# Machine-learning estimates for real and hypothetical materials

1. amorphous (Y2O3)0.54(Al2O3)0.23(SiO2)0.23: an ML model of a learned potential volumetric mass density 4.33 g/cm^3
2. amorphous As94La6 oxynitride with 14% N: an ML model of a learned potential volumetric mass density 4.01 g/cm^3
3. amorphous Si0.55Ta0.34Al0.11O1.17N0.63: an ML model of a learned potential volumetric mass density 4.62 g/cm^3
4. amorphous (TiO2)0.442(SiO2)0.395(Al2O3)0.163: an ML model of a learned potential volumetric mass density 2.99 g/cm^3
5. non-crystalline Sr–Si–O–N (28.6 at.% Sr, 17.6 at.% Si, 33.9 at.% O and 19.9 at.% N): an ML model of a learned potential volumetric mass density 3.98 g/cm^3
6. amorphous (SiO2)0.802(Al2O3)0.198: an ML model of a learned potential volumetric mass density 2.33 g/cm^3
7. amorphous (SiO2)0.667(MgO)0.292(Y2O3)0.042: an ML model of a learned potential volumetric mass density 2.67 g/cm^3
8. amorphous Ge29As26Sb34Se11: an ML model of a learned potential volumetric mass density 5.34 g/cm^3